Machine-learning estimates, not calculations

HoHg(110)/YVO$_4$(110) interface by ML-estimated r2SCAN+rVV10 (remark: this method failed a lab check: work of separation) -> work of separation (WoS) 1.63 J/m2
Im-3m Fe(110) on Pna21 CdP2(010) by ML-estimated r2SCAN+rVV10 (remark: this method failed a lab check: work of separation) -> work of separation (WoS) 2.17 J/m2
YGa$_2$(0001)/HgIn(01$\bar{1}$2) interface by ML-estimated r2SCAN+rVV10 -> work of separation (WoS) 2.25 J/m2
V$_2$AlC(0001)/Ti$_8$C$_5$(01$\bar{1}$2) interface by ML-estimated r2SCAN+rVV10 -> work of separation (WoS) 4.15 J/m2